Machine-learning estimates, not calculations

Li(110) on HfGeO4(112) (scheelite structure) by ML-estimated r2SCAN+rVV10 (remark: this method failed a lab check: a work of adhesion's change between two substrates) => work of separation 2.69 J/m²
copper germanium telluride (010)/InGaO3 (0001) by ML-estimated r2SCAN+rVV10 (remark: this method failed a lab check: work of separation) => work of separation 0.75 J/m²
silicon ditelluride (01-11)/manganese aluminum (001) by ML-estimated r2SCAN+rVV10 => work of separation 2.5 J/m²
nickel (001)/molybdenum disilicide (110) (molybdenum disilicide structure) interface by ML-estimated r2SCAN+rVV10 (remark: this method has passed no lab check, and failed one on pairs that react) => work of separation 4.57 J/m²
BaHfN2 (001)/cadmium telluride (100) by ML-estimated r2SCAN+rVV10 => work of separation 0.84 J/m²
trichromium silicide (111)/AlTi4N3 (0001) by ML-estimated r2SCAN+rVV10 => work of separation 4.94 J/m²
hexagonal yttrium disilicide (11-20)/tungsten carbide (10-10) by ML-estimated r2SCAN+rVV10 => work of separation 2.61 J/m²
Pm-3m LiTl(110) on P6222 NbGe2(10-10) by ML-estimated r2SCAN+rVV10 => work of separation 1.72 J/m²
TiN(001) on MgAl2O4(001) (spinel structure) by ML-estimated r2SCAN+rVV10 (remark: this method failed a lab check: a work of adhesion's change between two substrates) => work of separation 2.21 J/m²
lead (111)/tantalum nitride (10-10) [P-62m] by ML-estimated r2SCAN+rVV10 => work of separation 2.29 J/m²
P6/mmm MgB2(10-11) on P42/m PdS(001) by ML-estimated r2SCAN+rVV10 (remark: this method failed a lab check: work of separation) => work of separation 2.25 J/m²
Ti5Si4 (101)/trivanadium silicide (100) by ML-estimated r2SCAN+rVV10 => work of separation 4.13 J/m²
R-3 NiTiO3(10-11) on P3121 BeF2(10-10) by ML-estimated r2SCAN+rVV10 => work of separation 1.78 J/m²
lanthanum monosulfide (100)/Pd3Sn (111) by ML-estimated r2SCAN+rVV10 => work of separation 1.98 J/m²
niobium tetratelluride (100)/vanadium monoboride (010) by ML-estimated r2SCAN+rVV10 => work of separation 2.34 J/m²
tungsten carbide (10-10)/zinc telluride (110) by ML-estimated r2SCAN+rVV10 (remark: this method failed a lab check: work of separation) => work of separation 1 J/m²